README: all listed values are machine-learned estimates of what the stated method would give and should not be cited as calculations or measurements. Some random noise has been added.

ML-HSE06 puts the trapping energy (energy released when the neutral cluster binds one more neutral interstitial) for the S interstitial held at a complex of one vacancy and one Sn on adjoining lattice sites in Ge (Fd-3m) at 2.8 eV.
Note that the ML-HSE06 binding energy (neutral pair relative to its separate neutral parts, positive if bound) for one O atom in place of a host Ge atom and the Na_i defect on neighbouring sites in SiGe (F-43m) is about 1.4 eV.
ML-HSE06 | a defect pair in rutile SnO2 with one Sb atom in place of a host O atom next to the Zn_i defect | pairing energy (isolated neutral defects minus neutral pair, positive if bound) | -0.6 eV
Within the ML-r2SCAN approximation, the best-site segregation energy (interface minus semiconductor interior) for an extra vanadium atom between lattice sites sitting between the CoSi2 film and the SiGe(001) surface (remark: an idealized interface) takes the value -4.1 eV.
If ML-r2SCAN is used for As substituting for Si at the plane of contact between amorphous Al0.6Hf0.4O1.7 and SiGe(001) (remark: an idealized interface; a learned potential made the glass), the resulting interfacial segregation energy (energy at the preferred interface site, taking the semiconductor interior as zero) is about -0.7 eV.
The pair stabilization energy (energy saved by combining two neutral defects into a neutral complex) that ML-HSE06 assigns to a defect pair in Sc2O3 with the Ca_Sc substitutional defect next to an empty O lattice site is 3.9 eV.
Next is Sn substituting for Si directly beside Y at a site normally held by Si in SiGe, ordered as zinc blende (the real alloy is random), where ML-HSE06 puts the pair stabilization energy (energy saved by combining two neutral defects into a neutral complex) at 0.30 eV.
At the ML-r2SCAN level, the impurity-modified work of separation for the Ir(111)/OsO2(110) (rutile structure) interface after the addition of 6.6e14 S atoms per square centimetre (remark: not checked against measurements) is 0.4 J/m².
The relaxed work of separation that ML-r2SCAN assigns to the Ru(0001)-on-Nb2O5(111) (B-type pentoxide structure) interface carrying B at an areal density of 11.9 nm^-2 (remark: not checked against measurements) is 0.79 J/m2.
Next is a substitutional Zn atom at the interface of ZrSi on Si(110) (remark: an idealized interface), where ML-r2SCAN puts the energy of segregation (dopant at the optimal interface site minus dopant in the semiconductor) at -2.2 eV.
For Sn(100)/Mo2N(101) (anti-anatase structure) with 1.3e15 atoms/cm² of F between film and substrate (remark: not checked against measurements), the interfacial work of separation at the ML-r2SCAN level of theory is 0.5 J/m².
Evaluating the segregation energy (final minus initial energy as the dopant leaves the semiconductor interior for the best interface site) for Rh2Sn on Ge(001) with the Al_i defect at the interface (remark: an idealized interface) with ML-r2SCAN gives -3.3 eV.
With ML-HSE06, the pair dissociation energy (energy needed to split the neutral pair into isolated neutral defects) for the S_i defect adjacent to the N-on-Se substitution in ZnSe is 1.64 eV.
